Estimated by a model fitted to DFT

When tetragonal LaOF(100) on a cubic BaSnO3(110) substrate is calculated with estimated r2SCAN+rVV10, the work per unit area to separate the interface into two free surfaces is 1.77 J m⁻².
We ran estimated r2SCAN+rVV10 on hexagonal V2AlC(0001) on a cubic LaNi2(111) substrate and found that its work per unit area to separate the interface into two free surfaces is 3.05 J m⁻².
When hexagonal Ho(0001) on an orthorhombic TcP3(100) substrate is calculated with estimated r2SCAN+rVV10 (remark: this method failed a lab check: work of separation), the work per unit area to separate the interface into two free surfaces is 3.65 J m⁻².
When β-ZrMo2O8(11-1) on a rhombohedral RbErO2(0001) substrate is calculated with estimated r2SCAN+rVV10, the work per unit area to separate the interface into two free surfaces is 0.57 J m⁻².